Formula  Method  Remark  Interfacial work of separation [J m⁻²]
bilayer WAg2S4  ML-r2SCAN+rVV10  this method failed a lab check  0.235
PdS2 in bilayer form  ML-r2SCAN+rVV10  this method failed a lab check  0.400
YCBr in bilayer form  ML-r2SCAN+rVV10  this method failed a lab check  0.226
ZrBr2 in bilayer form  ML-r2SCAN+rVV10  this method failed a lab check  0.250
bilayer FeTeBr  ML-r2SCAN+rVV10  this method failed a lab check  0.259
KC2H3S3 in bilayer form  ML-r2SCAN+rVV10  this method failed a lab check  0.215
Zr5As2Te4 in bilayer form  ML-r2SCAN+rVV10  this method failed a lab check  0.382
CrHCl in bilayer form  ML-r2SCAN+rVV10  this method failed a lab check  0.255
Ti2PTe2 in bilayer form  ML-r2SCAN+rVV10  this method failed a lab check  0.371
NiCrS4 in bilayer form  ML-r2SCAN+rVV10  this method failed a lab check  0.414
TaFeSe3 in bilayer form  ML-r2SCAN+rVV10  this method failed a lab check  0.315
bilayer (IO)2SO4  ML-r2SCAN+rVV10  this method failed a lab check  0.266
ZrTeSe4 in bilayer form  ML-r2SCAN+rVV10  this method failed a lab check  0.274
ZnPSe3 in bilayer form  ML-r2SCAN+rVV10  this method failed a lab check  0.260
bilayer CuO3NH4I  ML-r2SCAN+rVV10  this method failed a lab check  0.422
bilayer GaGeSe  ML-r2SCAN+rVV10  this method failed a lab check  0.251
NiAsS3 in bilayer form  ML-r2SCAN+rVV10  this method failed a lab check  0.296
BaAsTe3 in bilayer form  ML-r2SCAN+rVV10  this method failed a lab check  0.326
CrS2 in bilayer form  ML-r2SCAN+rVV10  this method failed a lab check  0.387
bilayer YTe3  ML-r2SCAN+rVV10  this method failed a lab check  0.380
Ni(OK)2 in bilayer form  ML-r2SCAN+rVV10  this method failed a lab check  0.318
TaPd2S2 in bilayer form  ML-r2SCAN+rVV10  this method failed a lab check  0.409
WAg2Te4 in bilayer form  ML-r2SCAN+rVV10  this method failed a lab check  0.322
GaSnTe in bilayer form  ML-r2SCAN+rVV10  this method failed a lab check  0.243